Ga<sub>2</sub>Fe<sub>17</sub>Ge<sub>3</sub> (space group Pmn2<sub>1</sub>, No. 31), (110)-oriented surface by ML-r²SCAN → WF 4.35 eV
glassy As<sub>21</sub>Al<sub>31</sub>Se<sub>48</sub> by ML-r²SCAN (remark: a learned potential made the glass) → static k value 10.1
glassy 78.3SnO<sub>2</sub>-8.7Ga<sub>2</sub>O<sub>3</sub>-13SiO<sub>2</sub> (mol%) by ML-r²SCAN (remark: a learned potential made the glass) → static k value 13.0
K<sub>3</sub>MgCl<sub>5</sub> (space group I4/mcm, No. 140) by ML-HSE → optical dielectric constant 2.37
In<sub>7</sub>ZrMn<sub>8</sub>O<sub>32</sub> (space group C2/m, No. 12) by ML-GGA-PBEsol → ΔH<sub>f</sub> -1.59 eV atom⁻¹
LiVIrGa (space group F-43m), (100) surface by ML-r²SCAN → ionization potential (IP) 3.39 eV
NbV<sub>2</sub>O<sub>6</sub> (space group Pc, No. 7) by ML-PBEsol+U → optical dielectric constant 8.4
BiAlO3/KTa0.5Sb0.5O3 on SrTiO3(001) by an ML model of a dielectric-dependent hybrid + SOC (remark: this method failed a lab check) → conduction band step from BiAlO<sub>3</sub> to KTa<sub>0.5</sub>Sb<sub>0.5</sub>O<sub>3</sub> 1.67 eV
LaBaTeO6 (space group Cc) by ML-r2SCAN+U (remark: without LO-TO splitting) → highest optical phonon frequency at Γ 722 1/cm
InCrO<sub>3</sub> (space group R-3c, No. 167) by ML-r2SCAN+U → CBM effective mass 0.37 mₑ
CdSe/In0.5Al0.375Ga0.125As0.75Sb0.25 on GaSb(001) by ML-HSE06 + SOC (remark: this method failed a lab check) → valence band step from In<sub>0.5</sub>Al<sub>0.375</sub>Ga<sub>0.125</sub>As<sub>0.75</sub>Sb<sub>0.25</sub> to CdSe -0.94 eV
GaTe<sub>7</sub>Pd<sub>7</sub>Se<sub>9</sub> (space group R-3m, No. 166), (01-12)-oriented surface by ML-r²SCAN → WF 5.14 eV
Sc<sub>3</sub>CSe (space group Cmcm, No. 63) by ML-r²SCAN → ΔH<sub>f</sub> -1.10 eV atom⁻¹
Er<sub>2</sub>Au<sub>2</sub>Ru (space group I4/mmm, No. 139) by ML-r²SCAN → intrinsic resistivity at 300 K 12.4 micro-ohm cm
ScCu<sub>2</sub>Ga/Cd<sub>2</sub>SeTe(110) interface by ML-r2SCAN with HSE06 band edges (remark: this method failed a lab check) → barrier height Φ<sub>Bn</sub> -0.39 eV
C4H8I2CoO2 (space group C2/c), at 300 K by ML-r2SCAN+rVV10 → k<sub>L</sub> (no isotope scattering) 1.32 W/mK